Estimates, from a fitted model

For each compound: ML-estimated Young's modulus [gigapascals]; ML-estimated formation enthalpy [eV/atom]
CaNi$_{5}$ | 166, -0.14
HfSb | 141, -0.73
Cd$_{0.03}$Mg$_{0.97}$O | 290, -3.06
Tb3AlMoO9 [P63] | 185, -3.32
Ti$_{6}$OsSn$_{2}$ | 156, -0.44
Si$_{0.77}$Ge$_{0.23}$ [Fd$\bar{3}$m] | 148, -0.06
CoSbMo | 177, -0.11
Er$_{0.667}$La$_{0.4002}$Y$_{0.2668}$Lu$_{0.667}$Si$_{2}$O$_{7}$ | 164, -3.56
Fe$_{0.9}$Ga$_{0.1}$ | 187, -0.05
Lu$_{2}$AlC | 145, -0.58
Dy2O2(TeO4) | 169, -2.85
La$_{0.0267}$Er$_{0.6403}$Yb$_{0.667}$Y$_{0.667}$Ge$_{2}$O$_{7}$ | 162, -2.92
Ti$_{0.611}$Nb$_{0.039}$Cr$_{0.11}$V$_{0.24}$C | 453, -0.76
LaNi0.08Cu0.92O3 | 166, -2.29
SmMn$_{2}$Si$_{1.65}$Ge$_{0.35}$ | 178, -0.61
Zr$_{0.68}$Si$_{0.32}$W$_{3}$ | 324, -0.14